Estimates, from a fitted model

# ML-estimated band gap energy [electron volts]; ML-estimated bulk modulus B [GPa]
K4Hg0.9Li0.1Te3O | 1.38, 17.9
Al0.92In0.08N | 5.14, 197
Pr2WO6 (P212121) | 3.60, 128
Ba2AsSbS5 | 1.95, 30.3
AlSb0.58P0.42 | 1.74, 71
Li0.25Cs0.75Ge2N3 | 3.40, 111
CsYHgS3 | 3.17, 34.2
NaNdTe2O6 | 3.70, 46.9
Cs2Sb2PdS6 | 1.59, 18.9
Gd4GaSb0.3Bi0.7Te9 | 0.60, 45.7
PrHO | 2.87, 96
Tl1.55Ag0.45ZnSnSe4 | 1.30, 26.7
Bi9GaBr9 | 0.69, 22.0
NaCd4P2.9As0.1 | 1.01, 51
Rb2Cu2VS4 | 1.83, 30.1
Cs2Ag2SnTe4 | 1.24, 16.0
Sr3Ga2N4 | 2.41, 98
TlInAs2S6 | 2.07, 22.8
Be0.1Cu0.9O | 1.68, 134
RbMg3Ta3O8F6 | 4.86, 88
CsAu0.6Si0.4 | 1.18, 14.8
La0.392Y0.588CoO3 | 0.91, 173
LiDyZnP2 | 1.37, 71
Mg3Sb0.6Bi1.4 | 0.15, 39.9
monoclinic GeS2O6 (#14) | 5.82, 20.8
CdBi2Se4 | 0.63, 45.5
RbLaGeSe4 | 2.48, 20.8
InO6SbBa2 | 3.08, 161
K3Ga3Ge7S19.85Se0.15 | 3.18, 26.8
NdGeBiS4 | 1.73, 43.3
orthorhombic Hf0.83GeTe3.76Se0.24 (#36) | 0.54, 30.9
monoclinic Ca2F2S6 (#14) | 2.60, 34.4